ML-r2SCAN+rVV10 predicts that triclinic C₉H₈BrN₃O (space group P-1, No. 2) has an average electron effective mass of 6 m_e.
ML-r2SCAN meta-GGA predicts that a dilute solid solution of tin in hcp Mo has a solution energy relative to the elemental solute of 0.5 eV.
ML-r2SCAN+rVV10 predicts that tetragonal LaGa₇TeSe₇O₄ (space group P-42₁m, No. 113) (calculated at 300 K) has a κ_L (isotopically pure) of 3 W/m·K.
ML-r2SCAN meta-GGA predicts that a neutral germanium vacancy in cubic Ge (space group Fm-3m, No. 225) (at the Ge-rich extreme) has a defect formation energy of 1.8 eV.
ML-r2SCANh gives Gd3CuSnS7 (space group P63) (remark: without LO-TO splitting) a maximum zone-center phonon frequency (no LO-TO splitting) of 393 cm^-1.
ML-r2SCAN+rVV10 with HSE06 band edges gives Au(111) on Nb2O5(111) (B-type pentoxide structure) a Schottky barrier height for electrons of 1.0 eV.
ML-HSE06 hybrid DFT gives monoclinic KBa₂Br₅ (space group P2₁/c, No. 14) a predicted energy band gap of 5.6 eV.
an ML model of a learned potential predicts that Ge–Sb–Se glass (59 at.% Ge, 13 at.% Sb and 28 at.% Se) has a mass per unit volume of 4.9 g cm⁻³.